formula, functional, remark, formation energy [eV/atom]
melt-quenched amorphous 96Y₂O₃–4P₂O₅ (mol%), ML-r2SCAN+rVV10, a learned potential made the glass, -3.8
melt-quenched amorphous 40.4Al₂O₃–58.2TiO₂–1.4Ta₂O₅ (mol%), ML-r2SCAN+rVV10, a learned potential made the glass, -3.2